# Output of a DFT surrogate for known or invented materials

ML-r2SCAN+rVV10 gives Y6Mn2Te3C (space group C2/m) a bare plasma frequency ω<sub>pl</sub> of 1.55 eV.
ML-r2SCAN+rVV10 with HSE06 band edges predicts that ThOS(001) covered by monoclinic BiVO<sub>4</sub>(010) has a VBO (BiVO<sub>4</sub> − ThOS) of -1.40 eV.